Throughout this document, values are a machine-learned model's estimates of what the named functional would produce, not calculations or measurements. Some random noise has been added.

Note on substitutional Ta on the Si site as a nearest neighbour of a substitutional Mg atom in Si: association energy (energy released on pairing, with all species neutral) with surrogate HSE06 is about 2.58 eV.
If surrogate HSE06 is used for substitutional Mg on the Ge site adjacent to a single Hf atom replacing Ge in SiGe (F-43m), the resulting neutral binding energy (referenced to the two isolated neutral defects, positive if pairing is favoured) is 0.7 eV.
Result for an extra H atom between lattice sites added to a dopant-vacancy complex of composition C4V in Si, surrogate HSE06 level, neutral-interstitial binding energy: 3.3 eV.
The table lists the surrogate HSE06 pair dissociation energy (energy needed to split the neutral pair into isolated neutral defects) for one W atom in an interstitial position in the first coordination shell of the N-on-Si substitution in Si (Fd-3m) as about 2.2 eV.
The surrogate HSE06 prediction for the pairwise binding energy of N on a host lattice site directly beside substitutional Ag on the Si site in silicon (remark: all defects neutral) is about 2.4 eV.
Entry for Ge (Fd-3m) containing one Mo atom in an interstitial position attached to a dopant-vacancy complex of composition As3V: surrogate HSE06 capture energy (drop in energy on adding one neutral interstitial to the neutral cluster) = 2.2 eV.
Q: What is the surrogate HSE06 pair binding energy (neutral charge states, negative if unbound) for SiGe (F-43m) containing one Ru atom in place of a host Ge atom and the As_Ge substitutional defect as nearest neighbours? A: about 1.16 eV.
With the surrogate HSE06 functional, the pair binding energy (energy of the isolated neutral defects minus that of the neutral pair) for substitutional Mn directly beside Ta at a site normally held by Ge in Ge (Fd-3m) works out to about 2.2 eV.
The table lists the surrogate HSE06 pair binding energy for substitutional C and N at a site normally held by Si on neighbouring sites in silicon (remark: all defects neutral) as 0.7 eV.
When the nearest-neighbour pair of Au at an interstitial site and interstitial H in SiGe is treated with surrogate HSE06, the pair binding energy (energy of the isolated neutral defects minus that of the neutral pair) is about 1.7 eV.
Question: For the defect in Ge made by adding an extra Na atom between lattice sites to a dopant-vacancy complex of composition C3V, what is the incremental binding energy (separate cluster and interstitial minus the combined complex, all neutral) in surrogate HSE06? Answer: about 3.65 eV.
Note that the surrogate HSE06 pairing energy (isolated neutral defects minus neutral pair, positive if bound) for As substituting for Ge adjacent to the Si monovacancy in SiGe is 1.6 eV.
For a system consisting of Ca occupying one Ge site directly beside one W atom in an interstitial position in SiGe (F-43m), the surrogate HSE06 neutral-state binding energy is 2.2 eV.
For the Zn interstitial directly beside Fe substituting for Si in Si (Fd-3m), we find the surrogate HSE06 pair stabilization energy (energy saved by combining two neutral defects into a neutral complex) to be 3.13 eV.
Question: For W on a host lattice site directly beside a substitutional H atom in Ge (remark: all defects neutral), what is the defect-pair binding energy in surrogate HSE06? Answer: 1.88 eV.
